Crystal; Symmetry; Functional; Largest squared thickness coupling factor [%]
Sr5(AlO3)3Br; C2221; ML-DFT (r2SCAN); 0.22
Ca4VO7; P21; ML-r2SCAN and HSE06; 1.14